Compound & Symmetry & Method & Result \\
\hline
Sr2FeSbO6 & Fm-3m & ML-r²SCAN+U and HSE06 & optical dielectric constant 4.20 \\
Ba$_{2}$Sc$_{2}$Zn$_{8}$O$_{13}$ & Cm & ML-r2SCAN meta-GGA & r2SCAN high-frequency relative permittivity 4.12 \\